A fitted model's guesses

compound; space group; method; distance to the next conduction band [eV]
Fe1 Nb2 Pd1 Sn2; I4̄2d; ML-DFT-r2SCAN; 0.00
H₁₆Rh₂C₁₀BrCl; P2₁/m; ML-r2SCAN+rVV10; 0.01
Ba1 Bi1 Cu1 Te3; Cmcm; ML-r2SCAN+rVV10; 0.21
Ba1 Cl6 Li1 Sb1; P312; ML-r2SCAN+rVV10; 0.29
C14 Cl2 F11 Gd1 O11; P1̄; ML-r2SCAN+rVV10; 0.06
Er3PS3; Pmn21; ML-r2SCAN+rVV10; 0.42
Be2AlPN4; I-42m; ML-DFT-r2SCAN; 1.38
Fr1 Rb1 S1 Se2 V1; Pmm2; ML-r2SCAN+rVV10; 0.20
Br2 Cs2 F6 Ge3 H1 Rb1; P2₁/c; ML-r2SCAN+rVV10; 0.05
Cs1 S3 Se1 Tl2 V1; C2/c; ML-r2SCAN+rVV10; 0.04
Cs1 Rb1 S3 Ti1; C2/m; ML-r2SCAN+rVV10; 0.32
ZnSnAsP; I212121; ML-DFT-r2SCAN; 0.67
Ba3 O9 Sc2 Te1; P6₃mc; ML-DFT-r2SCAN; 0.10
K2ThI6; P-31m; ML-r2SCAN+rVV10; 0.04
Bi1 Ca2 I1 O6; R3̄; ML-DFT-r2SCAN; 1.29
Rb2 Se2; P6̄2m; ML-r2SCAN+rVV10; 0.23
germanium disulphide (GeS₂); P6₃/mmc; ML-r2SCAN+rVV10; 0.41
PoCeCl6; R-3; ML-r2SCAN+rVV10; 0.08
RbSc(SeS3)2; P63mc; ML-DFT-r2SCAN; 0.01
dysprosium indate (DyInO₃); P6₃cm; ML-r2SCAN+rVV10; 0.90
Te15H18ClNO2; P-1; ML-r2SCAN+rVV10; 0.11
Cl1 Cs5 O6; P2₁/c; ML-DFT-r2SCAN; 0.21
Ba1 Li1 O9 P3; P6̄c2; ML-DFT-r2SCAN; 0.97
CsSrCl3; Pnma; ML-r2SCAN+rVV10; 0.52
Sr3CaRe2N6; P-3m1; ML-DFT-r2SCAN; 0.18
C₇H₁₂Cl₃NO₄P; P1̄; ML-r2SCAN+rVV10; 0.15
As3 Mo2 O24 P1 Zr4; P2₁; ML-DFT-r2SCAN; 0.01
Cs1 I5 Tl4; Immm; ML-r2SCAN+rVV10; 0.12
C4H12InP; P-1; ML-r2SCAN+rVV10; 0.25
ZnAl2SnO5; C2/m; ML-r2SCAN+rVV10; 1.13
Ag1 At5 Cs1 Y1; C2/c; ML-r2SCAN+rVV10; 0.19
Cl4 H10 N18; P1̄; ML-r2SCAN+rVV10; 0.06